## CuCaF4 [I-4]
ML-r²SCAN results
magnetization: 0.109 T

## K6ICl5 [C2/m]
ML-r2SCAN+rVV10 shifted to the HSE06 gap results
Abbe number: 42.1